{"compound": "Pb(111)/LaInO3(001) interface", "method": "ML-r2SCAN+rVV10", "remark": "this method failed a lab check", "work of separation [J m-2]": 0.69}
{"compound": "a-Al2O3 with a crystalline TaC metal gate", "method": "ML-r²SCAN", "remark": "a learned potential made the glass", "unrelaxed work of adhesion [J m-2]": 1.45}
{"compound": "TiB4C3O14", "space_group": "P21/c", "system": "temperature: 300", "method": "ML-r²SCAN", "mean κ_lat at 300 K with no phonon–isotope scattering (r2SCAN phonon BTE) [W/(m·K)]": 2.57}
{"compound": "amorphous arsenic-antimony-tellurium (39 at.% As, 16 at.% Sb and 45 at.% Te)", "method": "ML-r2SCAN+rVV10", "remark": "a learned potential made the glass", "formation energy per atom [eV/atom]": 0.09}
{"compound": "Al3C2Dy4O20Pd6", "space_group": "P4mm", "method": "ML-PBEsol", "ρ(300 K) [μΩ cm]": 56}
{"compound": "C2La3Se", "space_group": "Immm", "system": "(001)-oriented surface", "method": "an ML model of the study of adsorption in HSE06+D4 (starting from r2SCAN's structures)", "adsorption energy ΔE_H calculated with HSE06+D4 [eV]": -0.75}
{"compound": "Mn5O12Si3", "space_group": "I41/a", "method": "ML-r2SCAN+U", "effective mass of electrons [m0]": 17.8}
{"compound": "In27NP26", "space_group": "F-43m", "method": "ML-r2SCAN+rVV10", "K0 [GPa]": 71}
{"compound": "CoO4V", "space_group": "P3121", "system": "vanadium–cobalt anti-site defect pair, charge: 0", "method": "ML-r²SCAN", "total energy change on exchanging the positions of two nearby atoms [eV]": 2.04}
{"compound": "CsS3SmZn", "space_group": "Cmcm", "system": "(010)-oriented surface, from the bulk band edges", "method": "ML-r2SCAN+rVV10", "remark": "4f levels left out", "ionization potential (IP) [eV]": 3.50}
{"compound": "Ga4O12Sr3V", "space_group": "P21", "system": "Ni(Ga)", "method": "ML-DD-RSH-CAM", "remark": "further charges may be stable", "(+1/0) CTL above the VBM [eV]": 1.56}
{"compound": "Al0.375Ga0.625Sb/GaAs0.1875Sb0.8125 on AlSb(110)", "method": "ML-HSE06+SOC", "remark": "this method failed a lab check", "conduction band offset Ec(second layer) − Ec(first layer) [eV]": -0.66}
{"compound": "CCaLa2Sn", "space_group": "P4/mmm", "method": "ML-r²SCAN", "G [GPa]": 45.5}
{"compound": "junction between In0.3125Ga0.6875P and AlAs0.5Sb0.5 (substrate: GaP0.25Sb0.75(001))", "method": "ML-HSE06+SOC", "remark": "this method failed a lab check", "conduction band offset Ec(second layer) − Ec(first layer) [eV]": 0.48}
{"compound": "LiNbBi2O6", "space_group": "P21/c", "method": "ML-r2SCAN+U and HSE06", "static relative permittivity": 82}
{"compound": "β-Al0.75In0.5Ga0.75O3/β-Al0.25In0.25Ga1.5O3 on β-Al0.25In0.5Ga1.25O3(010)", "method": "an ML model of a dielectric-dependent hybrid+SOC", "remark": "this method failed a lab check", "valence band offset Ev(first layer) − Ev(second layer) [eV]": -0.03}